# Predictions of a model fitted to DFT for materials that may not exist

Calculations on GeSn4O10 [P-1] with ML-hybrid DFT (HSE06) yield an electronic part of the polarisability (α_el) of 21.0 Å³ per formula unit.
Calculations on triclinic Mg4Ca2Ba6As6O3 [P1] with ML-hybrid DFT (HSE06) yield an electronic part of the polarisability (α_el) of 72 Å³ per formula unit.
With ML-hybrid DFT (HSE06), we obtain for rhombohedral Cr2BaK2O8 [R-3m] an electronic part of the polarisability (α_el) of 18.7 Å³ per formula unit.
Calculations on K6ZnTe4 [P63mc] with ML-r2SCAN and r2SCAN+rVV10 yield an electronic part of the polarisability (α_el) of 50.6 Å³ per formula unit.